{"compound": "CdCrF6", "space_group": "R-3", "system": "neutral F vacancy, F-rich", "method": "ML-r²SCAN+U", "formation energy [eV]": 3.02}
{"compound": "Sc5Mg2In4", "space_group": "No. 55", "system": "neutral Mg monovacancy (V_Mg), in the magnesium-rich limit", "method": "ML-r2SCAN", "formation energy [eV]": 1.17}
{"compound": "HfRuSi", "space_group": "No. 62", "system": "neutral Ru monovacancy (V_Ru), in the ruthenium-rich limit", "method": "ML-r2SCAN", "formation energy [eV]": 2.63}
{"compound": "Mg5Rh6As6", "space_group": "No. 229", "system": "neutral Mg monovacancy (V_Mg), in the magnesium-rich limit", "method": "ML-r2SCAN", "formation energy [eV]": 1.93}